Estimates from a network trained on simulations for materials that may not exist (not simulated directly).

C10H8CdCl2N2 (Pban)
functional: ML-r²SCAN+rVV10
hole mass: 2.92 m_e

triclinic BeO3Rb4 (P-1, no. 2)
functional: ML-r2SCAN
shear modulus: 9.5 GPa

cubic TiN(100) on a tetragonal Ba2CaWO6(001) substrate, lattice match 2
functional: ML-r²SCAN+rVV10 with HSE06 band edges
remark: this method failed a lab check
electron barrier: 0.36 eV

orthorhombic AgBiCa2Te4 (Fmm2, no. 42), La_Ca center
functional: ML-DD-RSH-CAM
remark: further charges may be stable
transition level above valence band (+1/0): 0.89 eV